Predictions of a model fitted to DFT for known or invented materials (not simulated directly):

At the ML-DFT-r2SCAN level, Sc3As2S (#164) shows a cohesive energy per atom of 5.28 eV/atom. According to ML-DFT-r2SCAN, Hf3Be4NbN8 (R-3m) has a cohesive energy per atom of 6.25 eV/atom. According to ML-DFT-r2SCAN, Ag2WO2(Nb2O7) (#4) has a cohesive energy per atom of 5.89 eV/atom. According to ML-DFT-r2SCAN, CuPbBr4 (#10) has a cohesive energy per atom of 2.64 eV/atom. At the ML-DFT-r2SCAN level, LaMn2Sr5 (Immm) shows a cohesive energy per atom of 2.32 eV/atom. At the ML-r2SCAN+rVV10 level, CsGa3Se5 (#14) shows a cohesive energy per atom of 3.53 eV/atom. According to ML-DFT-r2SCAN, YCrBi2O8 (#201) has a cohesive energy per atom of 4.74 eV/atom. According to ML-r2SCAN+rVV10, ZrPoCl (Fddd) has a cohesive energy per atom of 4.48 eV/atom. According to ML-r2SCAN+rVV10, AlPSe3S (#1) has a cohesive energy per atom of 3.61 eV/atom. At the ML-r2SCAN+rVV10 level, Ba4Te3Br (#139) shows a cohesive energy per atom of 4.31 eV/atom. At the ML-DFT-r2SCAN level, Sr2Ir4Al3 (Fmmm) shows a cohesive energy per atom of 5.40 eV/atom. According to ML-DFT-r2SCAN, Ni2CoGa (#139) has a cohesive energy per atom of 4.43 eV/atom. According to ML-DFT-r2SCAN, YAsSi2 (Cmcm) has a cohesive energy per atom of 4.70 eV/atom. According to ML-DFT-r2SCAN, BeTi4C3N2 (#12) has a cohesive energy per atom of 6.65 eV/atom. According to ML-DFT-r2SCAN, MgIn9Ga2 (#123) has a cohesive energy per atom of 2.36 eV/atom. According to ML-DFT-r2SCAN, elpasolite K2NaAlH6 has a cohesive energy per atom of 2.40 eV/atom.